Estimates, from a fitted model

# ML-estimated room-temperature thermal conductivity [W/(m K)]; ML-estimated energy of formation [eV/atom]; ML-estimated Young's modulus [gigapascals]
TlPrB8O14: 2.13 -2.7 81
Cu0.55Ag0.1Na0.3InTe2: 0.91 -0.42 37.0
Zn0.98Be0.02Se: 9.4 -0.9 77
Cr2PtS4: 3.45 -0.76 116
Co2Hf2O7: 5.2 -2.6 282
AgAl0.9Fe0.1Cr4S8: 2.28 -0.9 94
Fe5CdAg3O10: 2.93 -1.3 118
Ag9Cd6Sb3Te4Se14: 0.277 -0.31 33.1
HfSnAs: 15.8 -0.73 156
BiCuSeCl2: 0.82 -0.69 44.6
KI0.6Br0.4: 1.93 -1.8 16.3
In3CaLiS6: 1.36 -1.2 67
CuAl2SeS3: 1.99 -1.1 72
ScIrSb: 9.4 -1.0 158
Cd4HfSi: 17.8 -0.17 104
Mn3Ge2Te6: 1.60 -0.34 36.4